Neural-network predictions for real and hypothetical materials (not calculations)

ML-r2SCAN meta-GGA gives Na2Ti3O7-type Li₂Ti₃O₇ (at 300 K) a k_L (no isotope scattering) of 4.6 W/m·K.
ML-r2SCAN+rVV10 predicts that AgHg2AlTe4 (I-42m) has a direction-averaged phonon thermal conductivity of the isotopically pure crystal at room temperature from the Boltzmann transport equation with r2SCAN of 0.53 W/m·K.
ML-r2SCAN+U gives CrP₂O₇ (P2₁) (at 300 K) a k_L (no isotope scattering) of 4.4 W/m·K.
ML-r2SCAN+rVV10 predicts that Sr₃In₂P₄ (Pnnm) (at 300 K) has a k_L (no isotope scattering) of 3.12 W/m·K.
ML-r2SCAN meta-GGA predicts that Sr₃Lu₂Mg₂Zn₃O₁₁ (F4̄3m) (temperature: 300) has a direction-averaged phonon thermal conductivity of the isotopically pure crystal at room temperature from the Boltzmann transport equation with r2SCAN of 3.19 W/m·K.
ML-r2SCAN meta-GGA gives Ti2Re2W9O32 (P1) (at 300 K) a k_L (no isotope scattering) of 7.1 W/m·K.
ML-r2SCAN meta-GGA gives BaZnTiO4 (Cmcm) (at 300 K) a k_L (no isotope scattering) of 3.6 W/m·K.
ML-r2SCAN meta-GGA gives Ag₂InAlO₄ (I4̄2m) (temperature: 300) a direction-averaged phonon thermal conductivity of the isotopically pure crystal at room temperature from the Boltzmann transport equation with r2SCAN of 1.47 W/m·K.
ML-r2SCAN+D4 gives Al₄O₃(AsO₄)₂ (P1̄) (temperature: 300) a direction-averaged phonon thermal conductivity of the isotopically pure crystal at room temperature from the Boltzmann transport equation with r2SCAN of 6.0 W/m·K.
ML-r2SCAN meta-GGA gives BaZn₃(CO₃)₄ (R32) (at 300 K) a k_L (no isotope scattering) of 1.75 W/m·K.
ML-r2SCAN+rVV10 gives Cs₃AsS₃ (P2₁/m) a direction-averaged phonon thermal conductivity of the isotopically pure crystal at room temperature from the Boltzmann transport equation with r2SCAN of 0.38 W/m·K.
ML-r2SCAN+rVV10 predicts that Li₂SnP₆O₁₈ (P1) (at 300 K) has a k_L (no isotope scattering) of 1.83 W/m·K.
ML-r2SCAN meta-GGA gives HfOSe (P2₁3) a direction-averaged phonon thermal conductivity of the isotopically pure crystal at room temperature from the Boltzmann transport equation with r2SCAN of 8.3 W/m·K.
ML-r2SCAN meta-GGA predicts that Rb₂NaCrH₆ (Fm3̄m) (at 300 K) has a k_L (no isotope scattering) of 5.3 W/m·K.
ML-r2SCAN+U predicts that Zn₂TeS₄ (C2/c) (at 300 K) has a k_L (no isotope scattering) of 2.18 W/m·K.
ML-r2SCAN+rVV10 gives C₁₄H₁₈O₈ (P2₁) (at 300 K) a k_L (no isotope scattering) of 1.36 W/m·K.
ML-r2SCAN meta-GGA gives GaP₂O₂N₃ (Pbam) (at 300 K) a k_L (no isotope scattering) of 15.2 W/m·K.
ML-r2SCAN+rVV10 predicts that Cu2WSe4 (I-42m) (at 300 K) has a k_L (no isotope scattering) of 4.8 W/m·K.
ML-r2SCAN+U gives HgFe2F6 (P42/mnm) (at 300 K) a k_L (no isotope scattering) of 2.60 W/m·K.
ML-r2SCAN+U gives Cu₇FeV₈O₃₂ (Cm) (at 300 K) a k_L (no isotope scattering) of 4.5 W/m·K.
ML-r2SCAN+U gives Ni₃Mo₂As₃SeO₁₄ (P1̄) (at 300 K) a k_L (no isotope scattering) of 4.2 W/m·K.
ML-r2SCAN meta-GGA predicts that Bi2MgGeO6 (R3) (at 300 K) has a k_L (no isotope scattering) of 3.4 W/m·K.
ML-r2SCAN meta-GGA predicts that KSnAu₂Br₈F₅ (P2₁/c) (at 300 K) has a k_L (no isotope scattering) of 0.37 W/m·K.
ML-r2SCAN meta-GGA gives CoPtGa2O6 (Pna21) (at 300 K) a k_L (no isotope scattering) of 8.8 W/m·K.